Estimated by a model fitted to DFT

Task: estimate the ML-predicted r2SCAN+rVV10 result for a film of cubic CaS(100) on cubic BP(100).
Answer: separation work 0.9 J/m^2

Q: What does ML-predicted r2SCAN+rVV10 give for a film of hexagonal Zn(0001) on cubic TbNiSb(110) (remark: this method failed a lab check: work of separation)?
A: The separation work is 1.5 J/m^2.